1. B7F46InRh7 (P21/c, No. 14): ML-r²SCAN+rVV10 electron band mass 29 m0
2. NiO18SrTa6Zn (C2/m, No. 12): ML-r²SCAN+U electron band mass 1.14 m0